# ML estimates for real and hypothetical materials (not first-principles results)

ML-DFT (r2SCAN) run on Y₃Mg₂Al (space group #164) finished: transverse sound speed = 3.08 km/s